Neural-network predictions for possibly hypothetical materials (not calculations):

When the a-SiO2/a-HfO2 interface with Tb–Ge oxide interlayer (cation ratio 50:50) is calculated with ML-r2SCAN (remark: a learned potential made the glass; this method failed a lab check; the HfO2 is largely crystalline), the threshold shift is -0.211 V. When amorphous SiO2/HfO2 with an oxide layer of 75% Dy and 25% Sr is calculated with ML-r2SCAN (remark: a learned potential made the glass; this method failed a lab check; the HfO2 is largely crystalline), the threshold shift is -0.622 V. We ran ML-r2SCAN on amorphous SiO2/HfO2 with an oxide layer of 75% Mo and 25% Rb (remark: a learned potential made the glass; this method failed a lab check; the HfO2 is largely crystalline) and found that its threshold shift is -0.929 V. When the a-SiO2/a-HfO2 interface with Al–Hg oxide interlayer (cation ratio 50:50) is calculated with ML-r2SCAN (remark: a learned potential made the glass; this method failed a lab check; the HfO2 is largely crystalline), the threshold shift is -0.457 V. We ran ML-r2SCAN on amorphous SiO2/HfO2 with an oxide layer of 50% Al and 50% Zr, at 10.9×10¹⁴ cations/cm² (remark: a learned potential made the glass; this method failed a lab check; the HfO2 is largely crystalline) and found that its threshold shift is 0.038 V. When the a-SiO2/a-HfO2 interface with Sc–Ge oxide interlayer (cation ratio 75:25) is calculated with ML-r2SCAN (remark: a learned potential made the glass; this method failed a lab check; the HfO2 is largely crystalline), the threshold shift is -0.119 V. We ran ML-r2SCAN on the a-SiO2/a-HfO2 interface with Th–Ti oxide interlayer (cation ratio 50:50) (remark: a learned potential made the glass; this method failed a lab check; the HfO2 is largely crystalline) and found that its threshold shift is -0.218 V. We ran ML-r2SCAN on the a-SiO2/a-HfO2 interface with Dy–W oxide interlayer (cation ratio 75:25) (remark: a learned potential made the glass; this method failed a lab check; the HfO2 is largely crystalline) and found that its threshold shift is -0.265 V. When the a-SiO2/a-HfO2 interface with Ra–Mo oxide interlayer (cation ratio 75:25) is calculated with ML-r2SCAN (remark: a learned potential made the glass; this method failed a lab check; the HfO2 is largely crystalline), the threshold shift is -1.029 V. We ran ML-r2SCAN on the a-SiO2/a-HfO2 interface with Y–V oxide interlayer (cation ratio 50:50) (remark: a learned potential made the glass; this method failed a lab check; the HfO2 is largely crystalline) and found that its threshold shift is -0.239 V. When the a-SiO2/a-HfO2 interface with Eu–La oxide interlayer (cation ratio 75:25) is calculated with ML-r2SCAN (remark: a learned potential made the glass; this method failed a lab check; the HfO2 is largely crystalline), the threshold shift is -0.465 V. When amorphous SiO2/HfO2 with an oxide layer of Cs is calculated with ML-r2SCAN (remark: a learned potential made the glass; this method failed a lab check; the HfO2 is largely crystalline), the threshold shift is -2.185 V.